Machine-learning estimates, not calculations

Q: What does ML-estimated r2SCAN+rVV10 give for Pnma LaRhO3(001) on R3c BiFeO3(11-20)?
A: The separation work is 3.08 J/m².

Task: estimate the ML-estimated r2SCAN+rVV10 result for Pmmn Cu3Al (100) covered by Pm-3m HfRu (111).
Answer: separation work 3.79 J/m²

Task: estimate the ML-estimated r2SCAN+rVV10 result for Cmce KO (110) covered by Fm-3m DyH2 (111) (remark: this method failed a lab check: work of separation).
Answer: separation work 1.33 J/m²

Q: What does ML-estimated r2SCAN+rVV10 give for P-3m1 Tm2O2S (01-11) covered by Fd-3m MgSc2S4 (100)?
A: The separation work is 0.72 J/m².

Task: estimate the ML-estimated r2SCAN+rVV10 result for P4_2/mnm TiO2 (100) covered by R-3m PdCoO2 (01-15) (remark: this method failed a lab check: work of separation).
Answer: separation work 1.26 J/m²

Q: What does ML-estimated r2SCAN+rVV10 give for Pca2_1 HfO2 (110) covered by Pm-3m CoAl (110) (remark: this method failed a lab check: work of separation)?
A: The separation work is 1.94 J/m².

Task: estimate the ML-estimated r2SCAN+rVV10 result for Pm-3m VTc (100) covered by R-3m HgIn (10-14).
Answer: separation work 3.07 J/m²

Q: What does ML-estimated r2SCAN+rVV10 give for I4/mmm MoSi2(001) on Fm-3m LaSb(100)?
A: The separation work is 1.76 J/m².

Task: estimate the ML-estimated r2SCAN+rVV10 result for I4/mmm Tb2O2Te(102) on I4/mmm BaO2(001).
Answer: separation work 0.93 J/m²

Q: What does ML-estimated r2SCAN+rVV10 give for F-43m CdTe(111)B on P21 Te2O5(100)?
A: The separation work is 0.98 J/m².

Task: estimate the ML-estimated r2SCAN+rVV10 result for I-42d CuGaSe2 (101) covered by R-3m MgAl2Se4 (0001).
Answer: separation work 0.19 J/m²

Q: What does ML-estimated r2SCAN+rVV10 give for Pm-3m TiTc (110) covered by P6_3/mmc Sr (10-10)?
A: The separation work is 1.83 J/m².

Task: estimate the ML-estimated r2SCAN+rVV10 result for P2/c YTaO4 (001) covered by P4_2/mnm TaO2 (101) (remark: this method failed a lab check: work of separation).
Answer: separation work 2.58 J/m²

Task: estimate the ML-estimated r2SCAN+rVV10 result for R3m BaTiO3(11-20) on I-42d CuAlSe2(103).
Answer: separation work 0.72 J/m²

Q: What does ML-estimated r2SCAN+rVV10 give for Pm-3m NdZn (110) covered by Fm-3m LaMg3 (111)?
A: The separation work is 1.81 J/m².

Task: estimate the ML-estimated r2SCAN+rVV10 result for a Ti (0001) coating on PdCoO2 (01−12) (remark: this method has passed no lab check, and failed one on pairs that react).
Answer: ideal work of separation (W_sep) 4.93 J/m²